Throughout this document, values are a machine-learned model's estimates of what the named functional would produce, not calculations or measurements. Some random noise has been added.

The ML-predicted HSE06 number for the pair binding energy (neutral charge states, negative if unbound) of one Y atom in place of a host Si atom as a nearest neighbour of the W_i defect in Si (Fd-3m) is 2.3 eV.
The value we adopt for the ML-predicted HSE06 defect binding energy (pair and separate parts all uncharged, positive means bound) of Sc at an interstitial site and a monovacancy in adjacent positions in the silicon lattice is 2.9 eV.
Question: For Si containing the Hf-on-Si substitution and Cd on the Si sublattice as nearest neighbours (remark: all defects neutral), what is the binding energy in ML-predicted HSE06? Answer: 0.87 eV.
As for interstitial Pd immediately neighbouring the Au-on-Ge substitution in SiGe, ordered as zinc blende (the real alloy is random), the neutral-pair binding energy with ML-predicted HSE06 comes out at 0.9 eV.
Our ML-predicted HSE06 estimate of the pairing energy (isolated neutral defects minus neutral pair, positive if bound) for the nearest-neighbour configuration of an interstitial Fe atom and the Cr interstitial in SiGe (F-43m) is 1.4 eV.
Density functional theory with ML-predicted HSE06 puts the binding energy for SiGe, ordered as zinc blende (the real alloy is random) with the Mn interstitial sitting right next to W occupying one Ge site (remark: all defects neutral) at 2.1 eV.
With ML-predicted HSE06, the binding energy (neutral pair relative to its separate neutral parts, positive if bound) for an extra B atom between lattice sites with one Ba atom in place of a host Si atom as its nearest neighbour in SiGe is 2.81 eV.
For an extra Ni atom between lattice sites added to a single InV defect in germanium, the attachment energy (one extra neutral interstitial joining a neutral cluster, positive if bound) at the ML-predicted HSE06 level of theory is 2.6 eV.
When the Cr_i defect next to Zr at an interstitial site in germanium is treated with ML-predicted HSE06, the defect binding energy (pair and separate parts all uncharged, positive means bound) is about 1.6 eV.
The ML-predicted HSE06 functional places the trap binding energy (last interstitial only, all species neutral, positive if trapped) for the O interstitial held at a dopant-vacancy complex of composition B4V in silicon at 1.71 eV.
Applied to a vacant site bordered by three Al in substitutional positions in silicon with an interstitial Mo atom attached, ML-predicted HSE06 gives the interstitial detachment energy (cost of moving the added interstitial far from the cluster, all species neutral) as 3.0 eV.
The pair binding strength (energy by which the neutral pair lies below its separate neutral constituents) for the Cd_Si substitutional defect next to In on the Si sublattice in silicon, according to ML-predicted HSE06, is about 0.82 eV.
The predicted total vacancy-dopant binding energy for a single SiBiV defect in Ge (Fd-3m) (remark: all defects neutral), using ML-predicted HSE06, is about 1.7 eV.
ML-predicted HSE06 | a pair of adjacent defects in SiGe, ordered as zinc blende (the real alloy is random) comprising Cr occupying one Si site and an extra Ag atom between lattice sites | complex binding energy (sum of the two neutral formation energies minus that of the neutral pair) | about 2.8 eV
We report the ML-predicted HSE06 binding energy (drop in energy from two distant neutral defects to one neutral pair) for Ge (Fd-3m) with a single Mn atom replacing Ge sitting right next to one Zn atom in place of a host Ge atom as 0.4 eV.
